Output of a DFT surrogate for possibly hypothetical materials (not calculations).

We ran ML-r2SCAN+U on GaTiVF6 [P312] (T = 300 K) and found that its percentage of κ_lat carried by phonon coherences is 26. We ran ML-HSE06 hybrid DFT on NaSbO3 [R-3] and found that its electronic part of the polarisability (αel) is 6.2 Å³ per formula unit. When Pd8SbSe2 [C2/m] is calculated with ML-r2SCAN meta-GGA, the real part of the dielectric function at 633 nm is -4. We ran ML-r2SCAN meta-GGA on Sr2As2O2S3 [C2/m] and found that its cohesive energy including spin-orbit coupling is 4.3 eV per atom. When P6/mmm SrPd5(10-10) on Fd-3m MgAl2O4(110) is calculated with ML-r2SCAN+rVV10, the d_min (film–substrate) is 2.1 Å. We ran ML-r2SCAN meta-GGA on Y2Ir4ZnAs3 [P-4m2] and found that its cohesive energy including spin-orbit coupling is 5.2 eV per atom. We ran ML-r2SCAN+rVV10 on Rb3Na15Pt7Br32 [I4/mmm] and found that its mn* parallel to the (001) plane is 1.1 mₑ. We ran ML-r2SCAN meta-GGA on Sc3GeN [Cmcm] and found that its TD is 552 K.